Rough figures, taken from calculations and perturbed at random.

With the approximate r2SCAN+rVV10 with HSE06 band edges functional, the p-type barrier height for vanadium aluminum carbide (0001) on rubidium auride oxide (110) (remark: this method failed a lab check: a barrier's change between two metals on one substrate) works out to about 0.5 eV.
The short answer is that the approximate r2SCAN+rVV10 with HSE06 band edges p-type barrier height for Nb$_4$O$_5$(100) on orthorhombic barium titanate (010) (remark: this method failed a lab check: a barrier's change between two metals on one substrate) is 3.66 eV.
With exchange and correlation described by approximate r2SCAN+rVV10 with HSE06 band edges, the p-type barrier height for aluminum(111) on potassium phosphide (0001) (remark: this method failed a lab check: a barrier's change between two metals on one substrate) is about 0.51 eV.
Question: For YNi$_2$(100) on calcium sulfide (100) (remark: this method failed a lab check: a barrier's change between two metals on one substrate), what is the p-type barrier height in approximate r2SCAN+rVV10 with HSE06 band edges? Answer: 3.4 eV.
Estimated p-type barrier height for P4/nmm HfSiS(001) on I4/mmm Na3PaF8(001) (remark: this method failed a lab check: a barrier's change between two metals on one substrate) (approximate r2SCAN+rVV10 with HSE06 band edges): 3.56 eV.
With the approximate r2SCAN+rVV10 with HSE06 band edges functional, the p-type barrier height for PtCoO$_2$(01$\bar{1}$2) on monoclinic zirconia(11$\bar{1}$) (remark: this method failed a lab check: a barrier's change between two metals on one substrate) works out to 2.57 eV.
According to approximate r2SCAN with HSE06 band edges, the p-type barrier height for hafnium oxide with a crystalline MoWN$_2$ overlayer, with 2 O/nm² at the interface (remark: a learned potential made the glass; doubtful) equals 4.0 eV.
System: Cu$_3$Al(100) on trigonal silica(01$\bar{1}$1) (remark: this method failed a lab check: a barrier's change between two metals on one substrate); functional: approximate r2SCAN+rVV10 with HSE06 band edges; p-type barrier height: about 4.45 eV.
If you need the p-type barrier height for the niobium digermanide/zinc sulfide (001) contact (remark: this method failed a lab check: a barrier's change between two contacts on one III–V crystal; this method failed a lab check: a barrier's change between two nitrides or other such compounds on Si or Ge), approximate r2SCAN with HSE06 band edges gives 2.41 eV.
This section concerns NdZn(100) on magnesium pyrovanadate (001) (remark: this method failed a lab check: a barrier's change between two metals on one substrate; 4f levels left out), whose p-type barrier height in approximate r2SCAN+rVV10 with HSE06 band edges is about 4.0 eV.
If you need the p-type barrier height for crystalline W on amorphous Al2O3 with 7 O/nm² between them (remark: a learned potential made the glass; doubtful), approximate r2SCAN with HSE06 band edges gives about 2.83 eV.
Within the approximate r2SCAN+rVV10 with HSE06 band edges approximation, the p-type barrier height for LaRh$_2$(110) on silver indium telluride (110) (remark: this method failed a lab check: a barrier's change between two metals on one substrate) takes the value about 0.62 eV.
Method: approximate r2SCAN with HSE06 band edges; property: p-type barrier height; structure: the chromium monosilicide/silicon(110) contact, with segregated Li (remark: this method failed its lab check); value: about 0.60 eV.
Checked the approximate r2SCAN with HSE06 band edges p-type barrier height for alumina with a crystalline NbVC$_2$ overlayer, with 7 O/nm² at the interface (remark: a learned potential made the glass; doubtful) and got 2.65 eV.
Next is OsB2 on Ge(111) (remark: this method failed its lab check), where approximate r2SCAN with HSE06 band edges puts the p-type barrier height at 0.20 eV.
Approximate r2SCAN+rVV10 with HSE06 band edges | BiTi$_8$O$_7$(010) on beryllium oxide (10$\bar{1}$0) (remark: this method failed a lab check: a barrier's change between two metals on one substrate) | p-type barrier height | 5.5 eV
For CrB on ZnO(10-10) (remark: this method failed its lab check), the approximate r2SCAN with HSE06 band edges p-type barrier height is about 2.60 eV.
